Estimates, from a fitted model

For each compound: ML-estimated band gap [electronvolts]; ML-estimated static dielectric constant; ML-estimated ion-clamped dielectric constant; ML-estimated thermal conductivity [W/(cm K)]
BaSnS1.26Se0.74 (space group P21/c) 2.02 15.9 6.8 0.0089
lanthanum thulium sulfide LaTm3S6 2.32 17.3 6.4 0.0156
Rh1.9Pr0.1S3 0.64 22.4 18.5 0.057
Se0.01O0.99 3.48 3.94 2.56 0.0231
mercury rubidium telluride Hg3Rb2Te4 1.59 14.1 7.3 0.00349
europium scandium copper oxide EuScCuO3 2.21 17.6 5.3 0.0296
CrFe(DyO3)2 1.92 21.5 4.95 0.0375
Mg0.06Ni0.94O 3.83 11.7 5.1 0.172
Rb3EuIn2W3O15 3.10 13.6 3.46 0.0172
ZnScCu0.25Tl0.75S3 1.79 22.1 6.9 0.0112
CdCoSO 1.52 12.4 5.8 0.0364
Rb1.8Cs0.2BaNb2Se11 1.55 11.6 6.2 0.0056
zirconium copper bismuth oxide ZrCuBi2O6 1.91 40.7 5.5 0.0178
hafnium silver bismuth iodide Hf2AgBi2I15 1.65 9.7 6.1 0.00347
potassium titanium iron oxide K1.39Ti2.61Fe0.88O8 (space group I4/m, #87) 2.03 20.7 4.45 0.0241
KPS2 2.60 8.3 4.11 0.0175
Yb0.75Er0.25Bi2O4F 2.57 22.5 4.60 0.0163
LaHfAgS4 1.89 20.5 6.9 0.0099
TaBS4 2.03 11.0 7.5 0.0492
AgAlGeS3.95Se0.05 3.06 8.3 5.3 0.0079
Sr3.76Zn0.24Fe6O13 2.25 16.4 4.27 0.0398
BaAgSeH 2.19 13.7 6.1 0.0127
Cs2Te2W2O13 3.08 21.3 4.11 0.0207
C0.1B0.9N 5.53 6.4 3.64 0.288